Rough figures, taken from calculations and perturbed at random.

The approximate hybrid DFT (HSE06) functional places the metastable transition level above valence band (-1/-2) for a pair made of yttrium replacing lanthanum and germanium replacing lanthanum (Y_La–Ge_La) in hexagonal La2O3 (remark: Ge_La–Y_La(-1) has rearranged away from the named sites; the host may rearrange around Ge_La–Y_La(-1)) at about 5.15 eV.
Approximate r²SCAN+rVV10 with HSE06 band edges hole barrier from the lower sheet into the upper for a PtSeS/PbI2 heterobilayer (remark: this method failed a lab check: barrier for holes): about -0.7 eV.
Note on a substitutional Bi impurity (Ge or Si site) at the Ge-on-Si(110) interface (1.59×10¹⁴ per cm²): partition energy (inside Ge less inside Si) with approximate DFT (r2SCAN) is 0.0 eV.
For reference, the approximate hybrid DFT (HSE06) binding energy (positive if they attract) (between neutral defects) for a pair made of hydrogen at an interstitial site and aluminum at a substitutional site (H_i–Al_C) in diamond (C) is 3.33 eV.
Density functional theory with approximate DFT (r2SCAN) puts the lowest energy found relative to the nearest pair (charge -1, 2.52 Å apart) for a pair made of tin at a substitutional site and aluminum at a substitutional site (Sn_C–Al_C) in cubic diamond (C) at about -2.0 eV.
The segregation energy per defect obtained with approximate r²SCAN (Ansatz, on a learned potential's structure, mesh ang: 32) for a Σ11(113) GB in Mo with interstitial C at site 1 is -2.80 eV.
The value we adopt for the approximate hybrid DFT (HSE06) binding energy (positive if they attract) (between neutral defects) of O on N's site next to P on N's site in wurtzite GaN (P63mc) is about -0.26 eV.
With exchange and correlation described by approximate DFT (r2SCAN), the shift of the band offsets (AlAs less GaAs) for the B-on-Al or B-on-Ga substitutional defect at the interface of AlAs on (001) GaAs (1.56×10¹⁴ per cm²) is -0.01 eV.
System: W_i migration in zircon-type HfSiO4 (I4_1/amd, tetragonal, charge state +2, unpaired electrons: 2); functional: approximate DFT (r2SCAN); migration barrier (along [0 0 1]): about 0.91 eV.
For a pair made of copper at an interstitial site and strontium replacing hafnium (Cu_i–Sr_Hf) in m-HfO2 (remark: the host may rearrange around Sr_Hf(0)), the approximate DFT (r2SCAN) binding energy (positive if they attract) (Sr_Hf(0) + Cu_i(+2) → Sr_Hf–Cu_i(+2)) is about 1.3 eV.
Method: approximate r²SCAN+rVV10 with HSE06 band edges; property: hole barrier from the lower sheet into the upper; structure: Mo0.25W0.75S2 on In2Se3-oct (remark: this method failed a lab check: barrier for holes); value: -0.83 eV.
Based on approximate DFT (r2SCAN), the lowest energy found relative to the nearest pair (charge 0, 4.35 Å apart) for a pair made of lanthanum replacing hafnium and fluorine replacing oxygen (La_Hf–F_O) in hafnon (HfSiO4) is estimated at about 0.35 eV.
For the metastable transition level above valence band (+1/0) for a pair made of zirconium replacing lanthanum and germanium replacing lanthanum (Zr_La–Ge_La) in hexagonal La2O3 (remark: Ge_La–Zr_La(0) has rearranged away from the named sites; the host may rearrange around Ge_La–Zr_La(0)), the approximate hybrid DFT (HSE06) value is 2.4 eV.
For Ti_i migration in zinc-blende GaAs (F-43m, cubic, charge state +2, unpaired electrons: 2), approximate DFT (r2SCAN) gives the migration barrier (in all three dimensions) as 1.3 eV.
For Zn in Pd at 900 K, we find the approximate DFT (r2SCAN) segregation energy at the deepest site to be -0.2 eV.
Evaluating the binding energy (positive if they attract) (Fermi level at mid-gap) for a pair made of hydrogen at an interstitial site and magnesium replacing gallium (H_i–Mg_Ga) in monoclinic Ga2O3 with approximate hybrid DFT (HSE06) gives about 0.47 eV.
